Machine-learning estimates, not calculations

| Compound | Functional | Remark | Separation work [J m⁻²] |
|---|---|---|---|
| Pbam Y4C5(010) on Cmcm NiB(111) | estimated r2SCAN+rVV10 | - | 2.82 |
| I4_1/amd TbPO4 (100) covered by I4_1/amd ScPO4 (100) | estimated r2SCAN+rVV10 | - | 1.82 |
| Fm-3m Rb2S (111) covered by Fm-3m LiF (100) | estimated r2SCAN+rVV10 | - | 0.18 |
| P6/mmm CoSn(10-10) on P63/mmc WB2(0001) | estimated r2SCAN+rVV10 | - | 4.39 |
| Im-3m Mo (111) covered by I4/mmm In (001) | estimated r2SCAN+rVV10 | - | 2.89 |
| F-43m CdS (111)A covered by P4/mmm NbIr (101) | estimated r2SCAN+rVV10 | this method failed a lab check: work of separation | 1.74 |
| P-62m Pd2Ge(11-21) on Pnma YF3(111) | estimated r2SCAN+rVV10 | this method failed a lab check: work of separation | 0.52 |
| I4/mmm ZrH2(101) on F-43m GaAs(100) | estimated r2SCAN+rVV10 | this method failed a lab check: work of separation | 1.36 |
| P6/mmm AlB2(10-12) on Fm-3m LiBr(100) | estimated r2SCAN+rVV10 | this method failed a lab check: work of separation | 0.35 |
| P6_3/mmc Ru (0001) covered by Cmc2_1 MoP2 (010) | estimated r2SCAN+rVV10 | - | 3.27 |
| P6_3/mmc MoTe2 (0001) covered by Im-3m Na (100) | estimated r2SCAN+rVV10 | this method failed a lab check: work of separation | 0.56 |
| P6_3/mmc CuScO2 (11-20) covered by Pm-3m PrCd (110) | estimated r2SCAN+rVV10 | this method failed a lab check: work of separation | 1.71 |